Estimated by a model fitted to DFT

| Compound | Theory | Interfacial work of separation [J/m2] |
|---|---|---|
| orthorhombic TiGe2(111) on top of cubic Mo3Si(100) | ML-estimated r2SCAN+rVV10 | 3.7 |
| hexagonal PbI2(0001) [4H polytype] on top of orthorhombic Sb2S3(100) | ML-estimated r2SCAN+rVV10 | 0.18 |